# Values estimated by a neural network for known or invented materials (not first-principles results)

Formula & Symmetry & Theory & Remark & Result \\
\hline
Zr3Sc2Zn2Ga4Pd13 & Amm2 & ML-DFT-r2SCAN & - & estimated energy band gap 0.0 eV \\
amorphous Al–Si–Ga–O (22.3 at.% Al, 10.6 at.% Si, 4.9 at.% Ga and 62.1 at.% O) & - & ML-r²SCAN+rVV10 & a learned potential made the glass & tensile modulus 117 GPa \\